Estimates for ideal, clean interfaces

Task: estimate the ML-r2SCAN+rVV10 result for hexagonal ZrTe(10-11) deposited on orthorhombic PdSi(011).
Answer: work of separation 2.4 J/m²

Q: What does ML-r2SCAN+rVV10 give for cubic SrCl2(111) deposited on cubic PbS(111)?
A: The work of separation is 0.2 J/m².

Task: estimate the ML-r2SCAN+rVV10 result for Fm-3m BaF2(110) on F-43m ZnS(110).
Answer: work of separation 0.4 J/m²

Task: estimate the ML-r2SCAN+rVV10 result for hexagonal NbGe2(10-10) deposited on cubic Rh2P(110).
Answer: work of separation 3 J/m²

Q: What does ML-r2SCAN+rVV10 give for orthorhombic SrCaSi(001) deposited on tetragonal ZnF2(100)?
A: The work of separation is 1.9 J/m².

Q: What does ML-r2SCAN+rVV10 give for P2/c ScNbO4(110) on R-3c AlF3(01-12)?
A: The work of separation is 1.1 J/m².

Task: estimate the ML-r2SCAN+rVV10 result for Pnma NiSi(111) on Pnma PbBr2(001) (remark: this method failed a lab check: work of separation).
Answer: work of separation 0.9 J/m²

Q: What does ML-r2SCAN+rVV10 give for Fm-3m Cu(111) on Pm-3m K3OI(100) (remark: this method failed a lab check: work of separation)?
A: The work of separation is 1 J/m².

Task: estimate the ML-r2SCAN+rVV10 result for I41/amd WB(001) on Pa-3 CuS2(100).
Answer: work of separation 1.7 J/m²

Task: estimate the ML-r2SCAN+rVV10 result for Ta(110) on a V-terminated SrVO3(001) (cubic perovskite structure) substrate (remark: this method has passed no lab check, and failed one on pairs that react).
Answer: work of separation 3.6 J/m²

Q: What does ML-r2SCAN+rVV10 give for tetragonal ZnGa2S4(100) deposited on orthorhombic TlF(100)?
A: The work of separation is 0.2 J/m².

Q: What does ML-r2SCAN+rVV10 give for tetragonal MnPt(101) deposited on orthorhombic ScSi(010)?
A: The work of separation is 2.8 J/m².

Q: What does ML-r2SCAN+rVV10 give for orthorhombic PtSi(011) deposited on tetragonal CrO2(101)?
A: The work of separation is 2.5 J/m².

Q: What does ML-r2SCAN+rVV10 give for hexagonal ZrB2(11-20) deposited on orthorhombic LaRh(010)?
A: The work of separation is 2.7 J/m².

Task: estimate the ML-r2SCAN+rVV10 result for hexagonal Dy(10-11) deposited on cubic Nb3Sn(111).
Answer: work of separation 2.9 J/m²

Q: What does ML-r2SCAN+rVV10 give for tetragonal Nb3Si(110) deposited on orthorhombic Ca2Al2O5(010) (remark: this method failed a lab check: work of separation)?
A: The work of separation is 2.4 J/m².

Task: estimate the ML-r2SCAN+rVV10 result for TaN(10-10) [P-6m2] deposited on tetragonal TaRu(101).
Answer: work of separation 3.3 J/m²

Task: estimate the ML-r2SCAN+rVV10 result for trigonal SrMg2Bi2(10-11) deposited on trigonal Er2O2Se(01-11).
Answer: work of separation 0.7 J/m²

Task: estimate the ML-r2SCAN+rVV10 result for cubic NbRuSb(100) deposited on orthorhombic Zn2SnO4(001) [spinel (100)].
Answer: work of separation 1.9 J/m²

Q: What does ML-r2SCAN+rVV10 give for Ti(0001) on a ReO3(110) (rhenium trioxide structure) substrate (remark: this method has passed no lab check, and failed one on pairs that react)?
A: The work of separation is 5.2 J/m².

Task: estimate the ML-r2SCAN+rVV10 result for P6/mmm YSi2(11-20) on R3c BaB2O4(11-20) (remark: this method failed a lab check: work of separation).
Answer: work of separation 1.2 J/m²

Q: What does ML-r2SCAN+rVV10 give for cubic Pd(111) deposited on rhombohedral Ba3P2O8(0001) (remark: this method failed a lab check: work of separation)?
A: The work of separation is 0.6 J/m².

Task: estimate the ML-r2SCAN+rVV10 result for cubic Au(111) deposited on tetragonal Ta2Si(211).
Answer: work of separation 3.2 J/m²

Task: estimate the ML-r2SCAN+rVV10 result for cubic TbHg(110) deposited on cubic Nb3Al2C(110).
Answer: work of separation 2.8 J/m²

Q: What does ML-r2SCAN+rVV10 give for cubic Ir(100) deposited on cubic LiBr(100) (remark: this method failed a lab check: work of separation)?
A: The work of separation is 0.7 J/m².

Task: estimate the ML-r2SCAN+rVV10 result for cubic Cr(100) deposited on cubic Pt(111).
Answer: work of separation 5.1 J/m²

Q: What does ML-r2SCAN+rVV10 give for cubic Cr3Si(110) deposited on cubic RbI(110) (remark: this method failed a lab check: work of separation)?
A: The work of separation is 0.6 J/m².

Q: What does ML-r2SCAN+rVV10 give for Pnnm OsSb2(010) on C2/c BiVO4(11-1)?
A: The work of separation is 0.4 J/m².

Q: What does ML-r2SCAN+rVV10 give for monoclinic TaSe3(001) deposited on cubic ZrO2(110) (remark: this method failed a lab check: work of separation)?
A: The work of separation is 0.5 J/m².

Q: What does ML-r2SCAN+rVV10 give for cubic YMg(110) deposited on rhombohedral LaAlO3(11-20) (remark: this method failed a lab check: work of separation)?
A: The work of separation is 2.4 J/m².

Q: What does ML-r2SCAN+rVV10 give for cubic Cs2SnCl6(111) deposited on hexagonal ZnS(0001)B?
A: The work of separation is 0.3 J/m².

Q: What does ML-r2SCAN+rVV10 give for Ga(010) on an Al-terminated Ti2AlC(0001) (211 MAX structure) substrate (remark: this method has passed no lab check, and failed one on pairs that react)?
A: The work of separation is 2 J/m².